Estimated by a model fitted to DFT

bixbyite In2O3 (space group Ia-3), C on In's site next to S on O's site by ML-estimated HSE06 => binding energy (positive if they attract) (C_In(+1) + S_O(+4) → C_In–S_O(+5)) 1.66 eV
beta-Si$_{3}$N$_{4}$, As–Sn complex (AsN–SnSi) by surrogate HSE06 => binding energy (positive if they attract) (As_N(+1) + Sn_Si(0) → As_N–Sn_Si(+1)) 0.27 eV
anatase TiO$_{2}$, Sr–vacancy complex (SrTi–VO) by ML-predicted HSE06 => binding energy (positive if they attract) (Sr_Ti(0) + v_O(+2) → Sr_Ti–v_O(+2)) 0.43 eV
cubic C (space group Fd-3m, #227), Be–In complex (BeC–InC) by ML-HSE06 => binding energy (positive if they attract) (Be_C(0) + In_C(+1) → Be_C–In_C(+1)) 6.3 eV
zincblende GaAs, complex formed by Cu at an interstitial site and vanadium at an interstitial site by ML-HSE06 => binding energy (positive if they attract) (Cu_i(+1) + vanadium_i(0) → Cu_i–vanadium_i(+1)) 0.46 eV
corundum (Al$_{2}$O$_{3}$), As–S complex (AsAl–SO) by estimated HSE06 => binding energy (positive if they attract) (As_Al(0) + S_O(0) → As_Al–S_O(0)) 0.87 eV
monoclinic ZrO$_{2}$ (space group P2$_{1}$/c, #14), K–O complex (K$_{i}$–O$_{i}$) by ML-HSE06 => binding energy (positive if they attract) (K_i(+1) + O_i(0) → K_i–O_i(+1)) 0.25 eV
MgO (space group Fm-3m), Ba on Mg's site next to interstitial Co by ML-estimated HSE06 => binding energy (positive if they attract) (Ba_Mg(0) + Co_i(0) → Ba_Mg–Co_i(0)) 0.24 eV
wurtzite BeO (space group P63mc), Ga on O's site next to interstitial K by ML-estimated HSE06 => binding energy (positive if they attract) (Ga_O(-2) + K_i(+1) → Ga_O–K_i(-1)) 2.21 eV
2H-MoS$_{2}$, Nb–Nb complex (NbMo–NbMo) by ML-HSE06 => binding energy (positive if they attract) (Fermi level at the valence band's top) -0.53 eV
beta-Ga2O3 (space group C2/m), Mo on Ga's site next to interstitial Li by surrogate HSE06 => binding energy (positive if they attract) (between neutral defects) 0.08 eV
monoclinic InGaZnO$_{4}$ (space group P2/m, #10), Mg–F complex (Mg$_{Ga}$–F$_{i}$), long-range-ordered alloy by ML-HSE06 => binding energy (positive if they attract) (between neutral defects) 0.98 eV